Machine-learning estimates, not calculations

We ran estimated HSE06 on substitutional B on the Hf sublattice next to substitutional Sr on the Hf sublattice in monoclinic HfO2 and found that its binding energy of the -3 complex is 0.58 eV.